Surrogate-model predictions

ML-estimated r²SCAN+rVV10 run on tetragonal Hf5Te4(110) on a hexagonal Tb(0001) substrate finished: work of separation = 1.87 J/m²
ML-estimated r²SCAN+rVV10 run on Pm-3m CoGa(110) on P4mm PbTiO3(100) (remark: this method failed a lab check: work of separation) finished: work of separation = 1.33 J/m²
ML-estimated r²SCAN+rVV10 run on AgMg(110)–LiCl(001) interface (remark: this method failed a lab check: a work of adhesion's change between two substrates) finished: work of separation = 0.29 J/m²
ML-estimated r²SCAN+rVV10 run on hexagonal Pd2Si(11-21) on a hexagonal Ta4AlC3(0001) substrate finished: work of separation = 4.01 J/m²
ML-estimated r²SCAN+rVV10 run on olivine-type Ca2GeO4(100) on a tetragonal Sr4P2O(110) substrate finished: work of separation = 1 J/m²
ML-estimated r²SCAN+rVV10 run on Pna21 BiInO3(100) on I-42d MgGeAs2(110) finished: work of separation = 1.39 J/m²
ML-estimated r²SCAN+rVV10 run on tetragonal Ta5Si3(110) on an α-AlAsO4(10-12) substrate (remark: this method failed a lab check: work of separation) finished: work of separation = 3.95 J/m²
ML-estimated r²SCAN+rVV10 run on hexagonal NiAs(10-10) on a bcc Na(100) substrate finished: work of separation = 1.46 J/m²